ZnSn2O5 (Cmcm) by ML-r²SCAN (remark: without LO-TO splitting) → highest-frequency Γ mode without LO–TO splitting 741 cm^-1
NiSn4Pt2 (Cmmm) by ML-r²SCAN → unscreened plasma frequency 5.37 eV
amorphous Si0.96Ba0.04O1.45N0.34 by ML-r²SCAN (remark: a learned potential made the glass) → dielectric constant κ (static) 5.14
GaTaO4 (I213) by ML-r2SCAN+U, with HSE06's ε∞ → total (electronic + ionic) dielectric constant 7.4
Y4Bi2O9 (P3m1) by ML-r²SCAN → m_h 3.6 m0
amorphous Ge51Cu34Bi8Ta7 oxide by ML-r2SCAN+rVV10 (remark: a learned potential made the glass) → E 61 GPa
Sr2(O2)F2 (C2/m) by ML-r²SCAN → total (electronic + ionic) dielectric constant 7.4
YMg2In3Ga2Ag (Fm-3m) by ML-r²SCAN → formation enthalpy -0.23 eV/atom